Surrogate-model predictions

Crystal & System & Method & Result \\
\hline
α-aluminum(III) oxide & Ta_Al-Ti_Al & estimated DFT-HSE06 & binding energy (Ta_Al⁻² + Ti_Al⁻¹ -> (Ta_Al-Ti_Al)⁻³, > 0 is attractive) 0.4 eV \\
CuAu-I ordered GaInAs2 & Hf_In-Va_In, ordered alloy structure & estimated DFT-HSE06 & binding energy (n-type limit, EF = Ec, > 0 is attractive) 0.77 eV \\